Wherever a method is named below, the value is a machine-learned estimate of what it would give, not a calculation or measurement. Some random noise has been added.

With the ML-estimated r2SCAN+rVV10 functional, the relaxed work of separation (impurity left on the energetically preferred surface) for an interface holding 1.8 B atoms per square nanometre between Au(111) and B-ended aluminium diboride-type TiB2(0001) (remark: this method has passed no lab check, and failed one on pairs that react) works out to 2.40 J/m2.
If you need the interfacial work of separation (both surfaces relaxed, impurity retained by the one that binds it more strongly) for Rh(001) on fluorite-type CaF2(111) with 4.9e14 Si atoms per square centimetre where the two meet (remark: this method failed a lab check: a work of adhesion's change between two substrates), ML-estimated r2SCAN+rVV10 gives 0.4 J/m².
In ML-estimated r2SCAN+rVV10, the relaxed interfacial work of separation associated with CaF2(111) (fluorite structure) coated with TiAl(101), with 5.9 atoms/nm² of Mn at the boundary (remark: this method failed a lab check: a work of adhesion's change between two substrates) is about 0.8 J/m2.
For the dopant segregation energy of the Ta_i defect located at the SiGe(001)/HfSi boundary (remark: an idealized interface), ML-estimated r2SCAN yields -3.05 eV.
Entry for an extra Pd atom between lattice sites attached to a vacant site bordered by one As in substitutional positions in silicon: ML-estimated HSE06 sequential binding energy (energy with which the preformed neutral cluster holds one further neutral interstitial) = about 3.9 eV.
This section concerns HfSi(210) (FeB structure) covered first with P impurities at 5.7e14 cm⁻² and then with Nb(110) (remark: this method has passed no lab check, and failed one on pairs that react), whose relaxed work of separation (impurity left on the energetically preferred surface) in ML-estimated r2SCAN+rVV10 is 2.5 J/m2.
